About these data: all values are estimated by a machine-learned model of the named method and are neither calculated nor measured. Some random noise has been added.

For Ni(111) on LaInO₃(100) (orthorhombic perovskite structure) with 5.3 atoms of Zr per square nanometre trapped beneath the film (remark: this method failed a lab check: a work of adhesion's change between two substrates), we find the estimated r²SCAN+rVV10 relaxed work of adhesion to be about 2.6 J/m^2.
Estimated work of separation (relaxed separated slabs minus the joined interface, per unit area, with the impurity on its preferred side) for the Ag(111)/NiSi₂(111) (fluorite structure) stack with 12.0 O atoms per square nanometre between the layers (remark: this method has passed no lab check, and failed one on pairs that react) (estimated r²SCAN+rVV10): 0.6 J/m^2.
The value we adopt for the estimated r²SCAN work of adhesion (energy per area to part the interface into relaxed surfaces, leaving the impurity where the energy is lower) of a film of Ag(111) on Mo-terminated Mo₃Si(001) (A15 structure) with Mg at a coverage of 0.55 ML at the interface (remark: not checked against measurements) is 1.9 J/m^2.
For a system consisting of cobalt in an interstitial position neighboring hydrogen in an interstitial position in cubic indium sesquioxide, the estimated HSE association energy (neutral defects, positive if bound) is 0.8 eV.
Estimated HSE | Pd on Si's site next to interstitial Sc in diamond cubic Si (Fd-3m) | binding energy (positive if they attract) (between neutral defects) | about 1.8 eV
Next is interstitial Pd next to interstitial Ti in cubic Sc2O3 (Ia-3), where estimated HSE puts the E<sub>b</sub> (isolated defects minus complex) for neutral pair from neutral constituents at 1.3 eV.
If you need the binding energy of the complex for neutral pair from neutral constituents (energy released on pairing) for Be on Si's site next to Fe on Si's site in diamond cubic Si (Fd-3m), estimated HSE gives about 0.4 eV.
For the relaxed film-substrate work of separation of the Y(0001)/MgO(001) (rock salt structure) interface with a sheet density of 4.0e14 S atoms per cm² (remark: not checked against measurements), estimated r²SCAN yields 0.35 J/m^2.
Evaluating the Eb for neutral defects (energy released on pairing) for a Fe–O defect pair (Fe(Si)–O(Si)) in Si-I with estimated HSE gives about 1.73 eV.
We consider a pair made of the Au interstitial and a substitutional Cl impurity at the N site in 2H-AlN, for which the estimated HSE binding energy of the complex (neutral defects, energy cost of separating the pair) is about 2.0 eV.
Estimated binding energy (positive if they attract) (between neutral defects) for a substitutional As impurity at the P site complexed with a substitutional Zr impurity at the Ga site (As(P)–Zr(Ga)) in zincblende gallium(III) phosphide (F4̄3m) (estimated HSE): 0.1 eV.
Next is W at an interstitial site complexed with Au at an interstitial site in Ge, where estimated HSE puts the association energy (neutral defects, positive if bound) at about 0.57 eV.
For Sr on Si's site next to interstitial Ta in diamond cubic Si (Fd-3m), we find the estimated HSE complex binding energy for neutral pair from neutral constituents (isolated defects minus complex) to be 2.6 eV.
For the work of separation after relaxation of an interface holding 13.1 S atoms per square nanometre between Cu(111) and Hf-terminated HfB₂(0001) (aluminium diboride structure) (remark: not checked against measurements), estimated r²SCAN yields about 1.4 J/m^2.
Q: What is the estimated r²SCAN dopant segregation energy (best interface site relative to the semiconductor interior, negative if the interface is preferred) for Be at a site normally held by Si at the junction of a-SiO₂ and SiGe₃(001) (remark: an idealized interface; a learned potential made the glass)? A: -0.9 eV.
Estimated binding energy for neutral pair from neutral constituents (isolated defects minus complex) for H on O's site next to Y on Mg's site in MgO (Fm-3m) (estimated HSE): 3.3 eV.
